Surrogate-model predictions for possibly hypothetical materials:

## Pb8O13As2 (space group C2/m)
ML-r²SCAN+rVV10 results
average volume per atom: 17 Å³/atom